Compound & Space group & Theory & Static dielectric constant κ \\
\hline
HfLaSbO$_6$ & #33 & ML-r2SCAN & 17 \\